## BaMgBe2(BO3)2F2 in #147
ML-r2SCAN results
vibrational free energy at 600 K: 13 meV atom⁻¹

## sodium copper gallium fluoride NaCuGaF6 in #15
ML-r2SCAN results
vibrational free energy at 600 K: -88 meV atom⁻¹